Q: What does ML-HSE06 with spin–orbit coupling give for the junction between Al$_{0.4375}$Ga$_{0.5625}$Sb and InSb grown on InAs(001) (remark: this method failed a lab check)?
A: The hole barrier from the first layer into the second is -0.5 eV.